Estimated by a model fitted to DFT

crystal & theory & remark & result \\
\hline
P4/nmm PaAs2(001) on R-3m PdCoO2(0001) & ML-predicted r2SCAN+rVV10 & - & interface separation energy 3.95 J/m2 \\
LaH2 (111)/ThRh3 (100) & ML-predicted r2SCAN+rVV10 & - & interface separation energy 3.52 J/m2 \\
TaB2 (10-11)/Nb4N5 (100) & ML-predicted r2SCAN+rVV10 & - & interface separation energy 2 J/m2 \\
RuAl (100)/TaIr3 (111) & ML-predicted r2SCAN+rVV10 & - & interface separation energy 5.26 J/m2 \\
Sr2Ru3O10 (100)/Pt2Ge (10-10) & ML-predicted r2SCAN+rVV10 & - & interface separation energy 1.53 J/m2 \\
ZrH2 (101)/CdP2 (100) & ML-predicted r2SCAN+rVV10 & this method failed a lab check: work of separation & interface separation energy 1.06 J/m2 \\
MnIr (110)/Rh2P (110) & ML-predicted r2SCAN+rVV10 & - & interface separation energy 4.09 J/m2 \\
Ca (001)/Al2O3 (01−12) (corundum type) interface & ML-predicted r2SCAN+rVV10 & this method failed a lab check: a work of adhesion's change between two substrates & work of interfacial separation per unit area 1.21 J/m2 \\